Surrogate-model predictions

crystal, method, remark, ideal work of separation [J/m2]
Ta2N(11-2-1) (P-31m)/YPt2(111) (Fd-3m) interface, ML-estimated r2SCAN+rVV10, -, 3.94
Fm-3m Ca(110) on I-42d MgGeP2(110), ML-estimated r2SCAN+rVV10, this method failed a lab check: work of separation, 2.21
NdZn(100) (Pm-3m)/ZnS(110) (F-43m) interface, ML-estimated r2SCAN+rVV10, this method failed a lab check: work of separation, 1.95
Pb(100) (Fm-3m)/V8N(100) (P42/mnm) interface, ML-estimated r2SCAN+rVV10, -, 2.52
Im-3m K(110) on P63/mmc Tb(10-11), ML-estimated r2SCAN+rVV10, -, 0.47
Pm-3m YPt3(100) on Pnma Ca2SiO4(100), ML-estimated r2SCAN+rVV10, this method failed a lab check: work of separation, 1
NiAs(10-11) (P63/mmc)/BeS(111)A (F-43m) interface, ML-estimated r2SCAN+rVV10, this method failed a lab check: work of separation, 1.19
Fm-3m LuS(100) on P6/mmm LaGa2(10-12), ML-estimated r2SCAN+rVV10, -, 1.33
GeTe(100) (Fm-3m)/BaHCl(001) (P4/nmm) interface, ML-estimated r2SCAN+rVV10, -, 0.42
Pt2Si3(10-10) (P63/mmc)/NiB(111) (Cmcm) interface, ML-estimated r2SCAN+rVV10, -, 2.22
Fe3O4(100) (Fd-3m)/FeAl3Si2(001) (Pbcn) interface, ML-estimated r2SCAN+rVV10, -, 2.43
SrTl(100) (Pm-3m)/FeB(110) (Pnma) interface, ML-estimated r2SCAN+rVV10, -, 1.81